At the ML-DFT (r2SCAN) level, ordered Hf$_{0.5}$Ti$_{0.5}$Mn [Fm$\bar{3}$m, no. 225] shows a spin polarization P of the electric current of 18 %. At the ML-DFT (r2SCAN) level, Re$_{3}$Co$_{17}$NbY$_{6}$ [Amm2, no. 38] shows a spin polarization P of the electric current of 29 %. At the ML-DFT (r2SCAN) level, Cr$_{4}$Ni$_{4}$Ge$_{4}$PdRh$_{3}$ [P4/mmm, no. 123] shows a spin polarization P of the electric current of 8 %. At the ML-DFT (r2SCAN) level, RuMnVSi [F$\bar{4}$3m, no. 216] shows a spin polarization P of the electric current of 19 %. According to ML-DFT (r2SCAN), Ir$_{3}$CuFeY$_{2}$ [P$\bar{3}$m1, no. 164] has a spin polarization P of the electric current of 13 %. At the ML-DFT (r2SCAN) level, Co$_{5}$WZr$_{2}$B$_{2}$ [P4/mbm, no. 127] shows a spin polarization P of the electric current of 73 %. According to ML-DFT (r2SCAN), Cu$_{8}$Mg$_{2}$Hf$_{6}$Eu [Pmm2, no. 25] has a spin polarization P of the electric current of -19 %. At the ML-r2SCAN+U level, InCrO$_{2}$ [P3m1, no. 156] shows a spin polarization P of the electric current of -9 %. At the ML-DFT (r2SCAN) level, Pd$_{2}$MoGe$_{3}$ [Pmc2$_{1}$, no. 26] shows a spin polarization P of the electric current of 8 %. At the ML-DFT (r2SCAN) level, MoTiZrC$_{3}$ [P$\bar{4}$3m, no. 215] shows a spin polarization P of the electric current of -4 %. At the ML-DFT (r2SCAN) level, Fe$_{15}$V$_{2}$Ti$_{2}$ [R$\bar{3}$m, no. 166] shows a spin polarization P of the electric current of 43 %. According to ML-r2SCAN+U, Cr$_{2}$BiGeO$_{8}$ [Cmmm, no. 65] has a spin polarization P of the electric current of 99 %. According to ML-DFT (r2SCAN), NiCoY$_{4}$ [F$\bar{4}$3m, no. 216] has a spin polarization P of the electric current of -1 %. At the ML-DFT (r2SCAN) level, Ir$_{4}$LaSr$_{2}$Sb$_{3}$ [P$\bar{4}$m2, no. 115] shows a spin polarization P of the electric current of 15 %. At the ML-DFT (r2SCAN) level, Hf3Cu5 [P4/mmm] shows a spin polarization P of the electric current of -8 %. At the ML-DFT (r2SCAN) level, SeMn$_{7}$ [Fm$\bar{3}$m, no. 225] shows a spin polarization P of the electric current of 6 %. According to ML-DFT (r2SCAN), PdMoNbTi [R3m, no. 160] has a spin polarization P of the electric current of -1 %. According to ML-DFT (r2SCAN), Ga$_{3}$MnMg$_{2}$ [Cmcm, no. 63] has a spin polarization P of the electric current of 21 %. At the ML-DFT (r2SCAN) level, Ir$_{2}$CoFeGa$_{2}$Al$_{2}$ [P$\bar{3}$m1, no. 164] shows a spin polarization P of the electric current of 26 %. At the ML-DFT (r2SCAN) level, In$_{4}$Zn$_{2}$Ru$_{2}$Ca$_{3}$ [P$\bar{3}$m1, no. 164] shows a spin polarization P of the electric current of 10 %. According to ML-DFT (r2SCAN), VMnLaP$_{2}$ [I$\bar{4}$m2, no. 119] has a spin polarization P of the electric current of -39 %. According to ML-DFT (r2SCAN), SnNiIr2 [R-3m] has a spin polarization P of the electric current of 29 %. At the ML-DFT (r2SCAN) level, Ag2Ti3Cu [R-3m] shows a spin polarization P of the electric current of -6 %. At the ML-DFT (r2SCAN) level, VO2Y [Ama2] shows a spin polarization P of the electric current of -10 %.